# Surrogate-model predictions for known or invented materials

[ML-HSE06 with spin–orbit coupling] Sn/InₓAl₁₋ₓP (x = 0.625) interface, strained to In₀.₉₃₇₅Al₀.₀₆₂₅As (001): estimated band gap of Sn = 0.300 eV